We used a machine-learned model to estimate what the named method would give for every value below; these are not calculations or measurements. Some random noise has been added.

The predicted relaxed work of adhesion for TiN(001) (rock salt structure) covered first with a sheet density of 7.0e14 B atoms per cm² and then with Cu(111) (remark: not checked against measurements), using ML-predicted r2SCAN, is 2.5 J/m2.
According to ML-predicted r2SCAN, the relaxed film-substrate work of separation for NiGe(011) (MnP structure) covered first with 1.1e15 B atoms per square centimetre and then with Cu(111) (remark: not checked against measurements) equals about 2.02 J/m2.
With ML-predicted r2SCAN+rVV10, the relaxed work of adhesion for Mo-terminated MoB$_{2}$(0001) (rhombohedral MoB$_{2}$ structure) covered first with Cl at 3.6 atoms per nm² and then with Au(111) (remark: this method has passed no lab check, and failed one on pairs that react) is about 1.4 J/m2.
When an overlayer of CuAu(101) on Ru-terminated RuSi(111) (caesium chloride structure) with Ti at a coverage of 0.19 ML at the buried interface (remark: this method has passed no lab check, and failed one on pairs that react) is treated with ML-predicted r2SCAN+rVV10, the relaxed work of adhesion is 3.0 J/m2.
With ML-predicted r2SCAN+rVV10, the relaxed separation energy per unit area for the Nb(110)-on-Ti-terminated Ti$_{2}$AlN(0001) (211 MAX structure) interface carrying 1 ML of B (remark: this method has passed no lab check, and failed one on pairs that react) is 5.9 J/m2.
For reference, the ML-predicted r2SCAN+rVV10 impurity-modified work of separation for the TiN(001)/Mo$_{2}$C(111) (ζ-Fe2N structure) stack with Si at a coverage of 1/3 ML between the layers (remark: this method has passed no lab check, and failed one on pairs that react) is about 1.6 J/m2.
For the relaxed adhesion energy (work per area to split the interface, minimized over which surface keeps the impurity) for Bi(0001) bonded to VC(001) (rock salt structure) with P at 4.9 atoms per nm² in between (remark: this method has passed no lab check, and failed one on pairs that react), the ML-predicted r2SCAN+rVV10 value is 0.51 J/m2.
Modelling La(111) in contact with TaC(110) (rock salt structure) across an interface containing Cl at a coverage of 1.57 ML (remark: not checked against measurements) with ML-predicted r2SCAN, one finds that the relaxed film-substrate work of separation is about 1.4 J/m2.
The ML-predicted r2SCAN interfacial work of separation for the Cr(110)/TiB(101) (FeB structure) stack with N at 1/2 monolayer coverage between the layers (remark: not checked against measurements) is about 3.7 J/m2.
ML-predicted r2SCAN | the RuAl(110)/YB$_{2}$(10-11) (aluminium diboride structure) junction incorporating an amount of Cl equivalent to 2/3 ML (remark: not checked against measurements) | relaxed work of separation (impurity left on the energetically preferred surface) | 0.36 J/m2
Note that the ML-predicted r2SCAN relaxed work of adhesion for the Rh(111)-on-Pt-terminated PtCoO$_{2}$(0001) (delafossite structure) interface carrying 1.3e15 F atoms per square centimetre (remark: not checked against measurements) is 2.4 J/m2.
Density functional theory with ML-predicted r2SCAN+rVV10 puts the film-substrate work of separation (including relaxation, with the impurity remaining on the surface where it is more stable) for an interface holding F at 5.9 atoms per nm² between Rh(111) and KTaO$_{3}$(110) (cubic perovskite structure) (remark: this method failed a lab check: a work of adhesion's change between two substrates) at about 2.1 J/m2.
Density functional theory with ML-predicted r2SCAN+rVV10 puts the relaxed separation work for an overlayer of Pd(001) on MgO(110) (rock salt structure) with a sheet density of 1.2e15 F atoms per cm² at the buried interface (remark: this method failed a lab check: a work of adhesion's change between two substrates) at 2.5 J/m2.
Turning to the Cu(001)/WC-terminated W$_{2}$C(110) (ζ-Fe2N structure) interface with S at a dose of 2.5e14 cm^-2 (remark: not checked against measurements), the ML-predicted r2SCAN relaxed work of separation (impurity left on the energetically preferred surface) amounts to 2.3 J/m2.
Going by ML-predicted r2SCAN+rVV10, the relaxed interfacial work of separation for SiO$_{2}$(101) (α-cristobalite structure) covered first with C at 8.2 atoms per nm² and then with Pt(001) (remark: this method failed a lab check: a work of adhesion's change between two substrates) should be 0.2 J/m2.
